Estimates for ideal, clean interfaces

Within ML-estimated r2SCAN+rVV10, Ir3Si4(100) with an AlB2(10-12) overlayer is found to have a work of separation per unit area of 2.3 J m⁻².
Within ML-estimated r2SCAN+rVV10, Fm-3m HoTe(100) on Pmmn Cu3Sn(001) is found to have a work of separation per unit area of 1.3 J m⁻².
Cu(001) on BiOCl(001) was studied in ML-estimated r2SCAN+rVV10 (remark: this method failed a lab check: a work of adhesion's change between two substrates), where its interface separation energy equals 0.6 J m⁻².
Within ML-estimated r2SCAN+rVV10, Cu3Al(001) with an YNi2(111) overlayer is found to have a work of separation per unit area of 3.3 J m⁻².